ML estimates (not simulated directly).

crystal; symmetry; functional; result
Ru2 Sc8 Zn1; Imm2, #44; ML-r2SCAN; abs. cross section per particle volume (small sphere in water, 700–1350 nm) 4.8 μm²/μm³
F11 Hg1 Mg1 Na5; Pbam, #55; ML-r2SCAN shifted to the HSE06 gap; n(589 nm) 1.6
Y2Fe3B4F24; Cmc21; ML-r2SCAN+U+rVV10; ΔE to next CB (same spin) 0.0 eV
SiC (100) (F4̄3m) covered by CdF₂ (110); -; ML-r2SCAN+rVV10; shortest interatomic distance across the interface 1.6 Å
Ca6Be9Cu2Ge9Ir2; Pmc21; ML-r2SCAN; lowest unscreened intraband plasma energy over electric-field directions 1.2 eV
C10H8MnN6O4Te2; P-1; ML-r2SCAN+rVV10; ω_max 3219 cm-1
ZrAlGe; I4/mmm; ML-r2SCAN; reflectance at the dip 46 %
B1 Rh3 Sn1 Y1; P6̄m2, #187; ML-r2SCAN; lowest volume plasmon energy Ep 14 eV